Estimates for ideal, clean interfaces

Compound & Method & Remark & Work of separation W_sep [J m⁻²] \\
\hline
Mo3Ga(110)/CaSe(100) interface & estimated r2SCAN+rVV10 & this method failed a lab check: work of separation & 1.73 \\
Cr(110) on KTaO3(110) & estimated r2SCAN+rVV10 & this method failed a lab check: a work of adhesion's change between two substrates & 1.89 \\
KAs(001)/SnF4(001) interface & estimated r2SCAN+rVV10 & - & 0.89 \\
Sb2Te(0001)/TaB2(10-11) interface & estimated r2SCAN+rVV10 & - & 0.87 \\
La2GeI2(0001)/trigonal La2O3(0001) interface & estimated r2SCAN+rVV10 & - & 0.26 \\
Au(111)/LaCuO3(11-20) interface & estimated r2SCAN+rVV10 & - & 1.39 \\
TaSe3(10-2)/Sb2Te2Se(0001) interface & estimated r2SCAN+rVV10 & this method failed a lab check: work of separation & 0.22 \\
Cs2TeBr6(111)/CaI2(0001) interface & estimated r2SCAN+rVV10 & - & 0.17 \\